Estimates, from a fitted model

Columns: ML-estimated formation enthalpy [eV/atom]; ML-estimated bulk modulus K [GPa]; ML-estimated linear thermal expansion coefficient [ppm/K]
SCrO5: -1.73, 53, 12.3
Nb1.2V0.8F0.94 [C222]: -1.34, 155, 10.0
Hf2Co: -0.35, 115, 10.8
RbAlH4: -0.29, 10.1, 32.3
As3Si: -0.07, 47.4, 14.1
Cs4NaLaMn2Cl12: -2.23, 23.2, 28.7
Y3Ru4 [R-3]: -0.33, 126, 9.0
Na2NiGeO4: -1.87, 75, 12.5
RbErBrCl3: -2.43, 18.3, 26.1
TeO: -0.81, 33.5, 18.3
LuFe0.92Co0.08O3: -2.81, 186, 9.1
LaI2.76Br0.24 [Cmcm]: -1.82, 23.6, 27.3
Rb2PtBr6: -1.19, 13.9, 42.4
Al1.81NbCu0.19: -0.42, 143, 10.3
KIF2: -1.95, 18.7, 38.8
Li5BiO4: -1.85, 60, 21.1
CsBiCl4: -1.49, 13.6, 33.3
Ba2FeSbO6: -2.45, 159, 9.4
Cs2Se: -1.32, 13.8, 34.9
VGe [Pnma]: -0.34, 148, 11.9
K2SeS4 [Fddd]: -0.70, 15.6, 33.1
CaCr2Mn: 0.07, 63, 15.6
SrSO3: -2.45, 57, 18.6
K0.06H3.94ClNO4: -0.35, 14.0, 35.2